Neural-network predictions for possibly hypothetical materials (not first-principles results)

ML-r2SCAN with hybrid band edges gives Ge covered by amorphous Al₀.₈B₀.₂O₀.₉₁N₀.₃₉ (remark: a learned potential made the glass; this method failed a lab check) a CBM of the insulator relative to the semiconductor of 2.80 eV.
ML-r2SCAN gives amorphous Se66Th19Ti8Ta7 oxynitride with 37% N (remark: a learned potential made the glass) a ΔE_form of -1.60 eV/atom.
ML-r2SCAN+rVV10 gives MgGa₂Cl₈ (C2/c, #15) a mh* of 7.9 m_e.
ML-r2SCAN+rVV10 predicts that glassy LaSrMgAlOx (La:Sr:Mg:Al = 34:32:25:9) (remark: a learned potential made the glass) has a material density of 4.82 g/cm³.
ML-r2SCAN with HSE06 band edges gives Mg on Pd's site in Bi2Pd2O7 (Fd-3m) (in the growth that favours it most) (remark: further charges may be stable) a formation energy with the Fermi level at midgap of 1.25 eV.
ML-r2SCAN+rVV10 gives Fm-3m NbN(100) on Pm-3m SrTiO3(110) (remark: this method failed a lab check) an interface separation energy of 1.56 J/m^2.
ML-r2SCAN predicts that NaNi₁₆Mg₆TcSi₈O₃₂ (C2, #5) has a formation energy of -2.01 eV/atom.
ML-r2SCAN+rVV10 with HSE06 band edges gives an Al(110)/Gd₂O₃(110) Schottky contact, fit 2 (remark: this method failed a lab check; 4f levels left out) a ΦBn of 0.99 eV.